## praseodymium tin silicide PrSn2Si2 (I4/mmm)
ML-DFT-r2SCAN results
elastic stiffness C66: 32.4 GPa

## W-Hf compound W3Hf (P4/mmm)
ML-DFT-r2SCAN results
elastic stiffness C66: 98.9 GPa

## Ba-Zn-In compound Ba5ZnIn4 (P4/mmm)
ML-DFT-r2SCAN results
elastic stiffness C66: 23.0 GPa

## zinc hafnium nitride Zn2HfN3 (Cmc2_1)
ML-DFT-r2SCAN results
elastic stiffness C66: 39.5 GPa

## Sc-Co-Zn compound Sc3Co2Zn9 (Immm)
ML-DFT-r2SCAN results
elastic stiffness C66: 60.3 GPa

## Ge3AsP2 (I4/mmm)
ML-DFT-r2SCAN results
elastic stiffness C66: 87.2 GPa

## Cu-Ni-Ga compound Cu2NiGa3 (Cm)
ML-DFT-r2SCAN results
elastic stiffness C66: 58.9 GPa

## InZnSn2 (P4/mmm)
ML-DFT-r2SCAN results
elastic stiffness C66: 6.7 GPa

## iron palladium arsenide FePd6As (P4/mmm)
ML-DFT-r2SCAN results
elastic stiffness C66: 66.7 GPa

## Ca3MoMn2Ir2O12 (Amm2)
ML-r2SCAN+U results
elastic stiffness C66: 63.3 GPa

## barium bismuth oxide Ba6Bi3O2 (I4/mmm)
ML-r2SCAN+rVV10 results
elastic stiffness C66: 25.5 GPa

## YTeCl (P4/nmm)
ML-r2SCAN+rVV10 results
elastic stiffness C66: 51.3 GPa

## Ti2Fe2Pd (P-4m2)
ML-DFT-r2SCAN results
elastic stiffness C66: 70.3 GPa

## CdCuGeS4 (Cm)
ML-DFT-r2SCAN results
elastic stiffness C66: 14.6 GPa

## Ta-Ti-W compound Ta3Ti4W (P4/mmm)
ML-DFT-r2SCAN results
elastic stiffness C66: 41.9 GPa

## Rb3IO5 (Cmcm)
ML-DFT-r2SCAN results
elastic stiffness C66: 15.7 GPa

## Mn-Nb-Zn compound MnNbZn2 (P4/mmm)
ML-DFT-r2SCAN results
elastic stiffness C66: 81.1 GPa

## Sc-Ni-Al compound Sc4Ni5Al (P4/m)
ML-DFT-r2SCAN results
elastic stiffness C66: 52.0 GPa

## Zr-Co-Zn compound Zr5CoZn4 (Cmm2)
ML-DFT-r2SCAN results
elastic stiffness C66: 65.6 GPa

## Y-Pt-Al compound Y2Pt2Al3 (Pbca)
ML-DFT-r2SCAN results
elastic stiffness C66: 54.9 GPa

## CaY8Sc4FeIr3 (P4/mmm)
ML-DFT-r2SCAN results
elastic stiffness C66: 28.3 GPa

## Mn-Cu-Ir compound MnCuIr4 (C2/m)
ML-DFT-r2SCAN results
elastic stiffness C66: 156.0 GPa

## ZrAuGe (Pnma)
ML-DFT-r2SCAN results
elastic stiffness C66: 63.5 GPa

## Hf11InNi4NO (Cmcm)
ML-DFT-r2SCAN results
elastic stiffness C66: 74.9 GPa

## LuBW2O8 (P2/c)
ML-DFT-r2SCAN results
elastic stiffness C66: 60.4 GPa

## magnesium lanthanum palladium oxide MgLa2PdO6 (P2_1/c)
ML-DFT-r2SCAN results
elastic stiffness C66: 83.0 GPa

## C14H10Si4O6Sn (P-1)
ML-r2SCAN+rVV10 results
elastic stiffness C66: 11.8 GPa

## potassium gallium selenide KGa5Se8 (C2)
ML-DFT-r2SCAN results
elastic stiffness C66: 17.4 GPa

## barium gold tin arsenide BaAuSn2As (I4mm)
ML-DFT-r2SCAN results
elastic stiffness C66: 24.9 GPa

## C4H10N2O10Ti (C2/c)
ML-r2SCAN+rVV10 results
elastic stiffness C66: 10.0 GPa

## sodium chromium sulfide Na2Cr2S7 (P-1)
ML-DFT-r2SCAN results
elastic stiffness C66: 10.1 GPa

## La2NTeF (C2/m)
ML-DFT-r2SCAN results
elastic stiffness C66: 26.6 GPa